Surrogate-model predictions

Calculations on Ag on Y's site next to B on Y's site in cubic Y2O3 (Ia-3) with estimated HSE06 (remark: shallow levels aren't counted) yield a transition level ε(2-/3-) measured from the VBM of 5.52 eV.
With ML-predicted HSE06, we obtain for F_O-As_O in disilicon dinitride oxide (Si2N2O) (Cmc21, #36) (remark: shallow levels aren't counted) a transition level ε(+/0) measured from the VBM of 2.03 eV.
With surrogate HSE06, we obtain for Ti_Al-Sr_Al in aluminum nitride (AlN) (remark: shallow levels aren't counted) a transition level ε(0/-) measured from the VBM of 4.2 eV.
Calculations on W_Ga-N_O in IGZO (InGaZnO4) (P2/m, #10) (compositionally ordered alloy) with ML-predicted HSE06 (remark: shallow levels aren't counted) yield a transition level ε(2+/+) measured from the VBM of 2.37 eV.